ML-r²SCAN+rVV10 gives the CuPd(110)/PbO(001) interface (remark: this method failed a lab check) an interfacial work of separation of 1.1 J/m².
ML-HSE06 + SOC predicts that Al0.375Ga0.625As/In0.125Al0.875As0.125P0.875 on GaAs(110) (remark: this method failed a lab check) has a valence-band offset (Al0.375Ga0.625As minus In0.125Al0.875As0.125P0.875) of 0.6 eV.